Estimates, from a fitted model

For each compound: ML-estimated band gap energy [eV]; ML-estimated volume per atom [Å³]; ML-estimated melting temperature [kelvin]; ML-estimated Debye temperature [K]; ML-estimated hardness H [gigapascals]
Cu₁.₉₅P₀.₀₅SiS₃ 2.52 17.86 1200 350 4.40
CoTa2S6 0.79 18.97 1500 250 3.24
Ag2Al2SnS6 2.37 22.3 1100 240 2.29
aluminum gallium antimonide (Al₀.₄₉Ga₀.₅₁Sb) 1.19 28.6 1000 280 4.10
KEuGe₀.₆Sn₀.₄S₄ 1.63 25.9 1100 210 1.93
CdTe₀.₉₅O₀.₀₅ 1.29 32.4 1200 160 0.78
indium gallium mercury selenide (In₁.₄₅Ga₀.₅₅HgSe₄) 1.59 27.2 1100 180 1.74
YbSb2Se0.02S3.98 1.07 24.2 1100 220 1.43